- AlFeTe$_4$Zn [I-4, tetragonal], temperature: 300: ML-r2SCAN isotope-pure κ$_{ph}$ at T = 300 K, averaged over directions (BTE, r2SCAN) 4.9 W m-1 K-1
- NaS$_2$Sc [Pbcm, orthorhombic]: ML-r2SCANh (remark: without LO-TO splitting) highest optical phonon frequency at Γ 358 cm^-1
- maxwellite-type FFeNaO$_4$S: ML-r2SCAN+U and HSE06 optical dielectric constant 2.47
- cubic MnS(100) covered by cubic ZnSe(110): ML-r2SCAN+rVV10 with HSE06 band edges band offset VBM(ZnSe) − VBM(MnS) -0.21 eV
- LaAl$_x$Sc$_{1-x}$O$_3$ (x = 0.5)/Ba$_{0.5}$Pb$_{0.5}$Hf$_{0.75}$Ti$_{0.25}$O$_3$ interface, coherently strained to (001)-oriented SrTiO$_3$: an ML model of a dielectric-dependent hybrid with spin–orbit coupling (remark: this method failed a lab check) band offset CBM(Ba$_{0.5}$Pb$_{0.5}$Hf$_{0.75}$Ti$_{0.25}$O$_3$) − CBM(LaAl$_{0.5}$Sc$_{0.5}$O$_3$) -2.17 eV
- cubic GaSb(110)/hexagonal MgB$_2$(10-11) interface: ML-r2SCAN+rVV10 (remark: this method failed a lab check) work of separation W$_{sep}$ 1.25 J/m2
- Hf2Ga on AlGaAs2(001): ML-r2SCAN areal energy density of the interface 0.29 J/m2
- 1L-PtS$_2$/Ru(0001): ML-r2SCAN+rVV10 unrelaxed work of adhesion 2.04 J/m2
- a-Si$_{74}$N$_{15}$H$_{11}$ (ρ = 2.304 g/cm³): ML-r2SCAN (remark: a learned potential made the glass) static dielectric constant ε$_0$ 14.7
- As$_6$CaO$_{24}$Th$_4$ [I-4m2, tetragonal], As$_{\mathrm{i}}$ center, in the growth that favours it most: ML-r2SCAN with HSE06 band edges (remark: further charges may be stable) formation energy ΔE$_f$ with the Fermi level at the center of the bandgap 3.61 eV
- NdS$_2$ (neodymium disulfide) [P2$_1$/c, monoclinic], (100) slab: ML-r2SCAN r²SCAN adsorption energy of S 0.59 eV
- H$_6$KN$_3$O$_7$P$_5$(101) surface [P2$_1$/m, monoclinic], from the bulk band edges: ML-r2SCAN+rVV10 valence band maximum below the vacuum level 6.62 eV
- Mo$_{36}$Cu$_{37}$W$_{15}$Co$_{12}$ metallic glass: ML-r2SCAN (remark: a learned potential made the glass; the modulus is about 15% above a fully relaxed glass's) Young's modulus 147 GPa
- 1L-SnS/NiSi$_2$(111): ML-r2SCAN+rVV10 unrelaxed work of adhesion 0.92 J/m2
- C14H12As2O3 [P63/m]: ML-r2SCAN+rVV10 predicted band-gap energy 3.49 eV
- AlBa$_3$F$_9$ [Pnma, orthorhombic], O$_{\mathrm{F}}$ center, in the growth that favours it most: ML-r2SCAN with HSE06 band edges (remark: further charges may be stable) formation energy ΔE$_f$ with the Fermi level at the center of the bandgap 0.68 eV